Estimated by a model fitted to DFT

1. cubic BAs, N$_{As}$–V$_{B}$ complex: ML-predicted DFT-HSE06 (remark: shallow levels aren't counted) transition level above valence band (-1/-2) 1.05 eV
2. zinc blende InP, F$_{P}$–V$_{P}$ complex: ML-DFT-HSE06 (remark: shallow levels aren't counted) transition level above valence band (+1/0) 1.11 eV
3. diamond cubic Si [Fd-3m], Ni$_{i}$–Si$_{i}$ complex: ML-estimated DFT-HSE06 binding energy (positive if they attract) (between neutral defects) 0.79 eV
4. ZrO$_{2}$ [P2$_{1}$/c], tungsten hopping between interstitial positions, monoclinic, neutral: ML-predicted DFT-r2SCAN migration barrier 2.77 eV
5. C [Fd-3m], F$_{C}$–Sn$_{C}$ complex: ML-DFT-HSE06 (remark: shallow levels aren't counted) transition level above valence band (-1/-2) 4.41 eV
6. 4H-SiC, F$_{C}$–Sb$_{Si}$ complex: ML-estimated DFT-HSE06 binding energy (positive if they attract) (between neutral defects) 2.47 eV
7. YOF [R-3m], Ti migration by the interstitial mechanism, rhombohedral, charge +4: ML-estimated DFT-HSE06 migration barrier 2.21 eV
8. 2H-WSe2 [P63/mmc], Mg on W's site next to interstitial Na: ML-predicted DFT-HSE06 (remark: shallow levels aren't counted) transition level above valence band (+1/0) 0.09 eV
9. theta-Al2O3 [C2/m], Sc on Al's site next to interstitial vanadium (V, which isn't a vacancy): ML-predicted DFT-HSE06 binding energy (positive if they attract) (Sc_Al(0) + vanadium_i(+1) → Sc_Al–vanadium_i(+1)) 0.26 eV
10. ZnO [P6$_{3}$mc], molybdenum hopping between interstitial positions, wurtzite, neutral: ML-DFT-r2SCAN migration barrier 1.22 eV
11. hexagonal La$_{2}$O$_{3}$, C$_{La}$–S$_{O}$ complex: ML-DFT-HSE06 (remark: shallow levels aren't counted) transition level above valence band (+1/-1) 4.03 eV
12. HfSiO4 [I41/amd], Mg on Hf's site next to N on O's site: ML-predicted DFT-HSE06 binding energy (positive if they attract) (Mg_Hf(0) + N_O(+2) → Mg_Hf–N_O(+2)) 3.83 eV
13. monoclinic HfO$_{2}$, Ag$_{Hf}$–C$_{O}$ complex: ML-DFT-HSE06 binding energy (positive if they attract) (between neutral defects) 7.74 eV
14. beta-Ga$_{2}$O$_{3}$, Zn$_{Ga}$–Na$_{i}$ complex: ML-DFT-HSE06 binding energy (positive if they attract) (between neutral defects) 3.92 eV
15. Si$_{3}$N$_{4}$ [P6$_{3}$/m], gallium hopping between interstitial positions, β-phase, +3 charge state: surrogate DFT-r2SCAN migration barrier 0.13 eV
16. 2H-WS2 [P63/mmc], Cl on S's site next to Lu on W's site: estimated DFT-HSE06 binding energy (positive if they attract) (Cl_S(+1) + Lu_W(-1) → Cl_S–Lu_W(0)) 0.9 eV
17. alpha-SnO, Na$_{Sn}$–F$_{i}$ complex: ML-DFT-HSE06 (remark: shallow levels aren't counted) transition level above valence band (-1/-2) 0.42 eV
18. Ge [Fd-3m], germanium-vacancy-assisted migration of germanium-site tungsten, diamond-cubic, +3 charge state: ML-DFT-r2SCAN migration barrier 1.72 eV
19. InGaZnO$_{4}$ [P2/m], Na$_{Zn}$–F$_{i}$ complex, ordered alloy: ML-DFT-HSE06 (remark: shallow levels aren't counted) transition level below conduction band (+1/0) 2.59 eV
20. hexagonal GaN, Y$_{Ga}$–C$_{i}$ complex: surrogate DFT-HSE06 binding energy (positive if they attract) (Y_Ga(0) + C_i(0) → Y_Ga–C_i(0)) 0.39 eV
21. rutile (TiO$_{2}$), Al$_{Ti}$–Be$_{Ti}$ complex: estimated DFT-HSE06 binding energy (positive if they attract) (Al_Ti(0) + Be_Ti(+1) → Al_Ti–Be_Ti(+1)) 0.73 eV
22. alpha-quartz GeO$_{2}$ [P3$_{1}$21], B$_{Ge}$–Cu$_{i}$ complex: estimated DFT-HSE06 binding energy (positive if they attract) (B_Ge(-1) + Cu_i(-1) → B_Ge–Cu_i(-2)) 0.05 eV
23. wurtzite BeO [P6$_{3}$mc], F$_{O}$–Co$_{i}$ complex: ML-estimated DFT-HSE06 binding energy (positive if they attract) (F_O(+1) + Co_i(-1) → F_O–Co_i(0)) 2.48 eV
24. rhombohedral LaAlO3 [R-3c], Be on La's site next to F on O's site: estimated DFT-HSE06 (remark: shallow levels aren't counted) transition level below conduction band (+2/+1) 4.9 eV